Estimates, from a fitted model

compound | ML-estimated Debye temperature [K]
CaCo₄P₃: 474
Nb₀.₈CoSb₀.₉₆Si₀.₀₄: 372
YCuGa₃: 344
BaB₃Pt: 384
GaO2 [P63/mmc]: 555
CdO₃: 315
LaCu₀.₉₇Sb₁.₈₄O₀.₁₆: 234
Ta₀.₅₅Y₀.₄₅: 215
monoclinic Lu₅Co₂ [C2/c]: 186
LaCoC₂: 446
Ag₀.₂FeLi₀.₈Sb: 271
SmFeAsO₀.₉₉F₀.₀₁: 315
PdSb3Pt: 220
Ba₅In₁₀Pd₃Pt₂Pb₃: 175
cubic Gd₄.₃₇CoMg₀.₆₃ [F-43m]: 184
Ni₀.₉₃Co₀.₀₇S₂: 419